RaGa2P2 [P63/mmc] was studied in ML-r2SCAN, where its ε_s equals 18.6. Within ML-r2SCAN+U and HSE06, SbNi2FeO6 [R3] is found to have an ε_s of 12.6. Within ML-PBE0, NbTaHf2Ac2O12 [P2] is found to have an ε_s of 21.5. K2MgZnF6 [Fm-3m] was studied in ML-r2SCANh, where its ε_s equals 7.0.